Neural-network predictions for known or invented materials (not simulated directly).

Formula	Symmetry	Method	Mean linear CTE at 300 K [ppm/°C]
Ba3Sb2P4	P21/c	ML-r2SCAN	13.7